Machine-learning estimates, not calculations

ML-r2SCAN+rVV10 predicts that Zr(0001) on ZrO2-ended BaZrO3(001) (cubic perovskite structure) (remark: this method failed a lab check: a work of adhesion's change between two substrates) has a work of separation of 1.9 J/m².